ML estimates for materials that may not exist (not calculations):

According to ML-r2SCAN+rVV10 with HSE06 band edges, monolayer ZrS2 on Au(110) (remark: this method failed a lab check) has a Schottky barrier to the conduction band of 0.33 eV.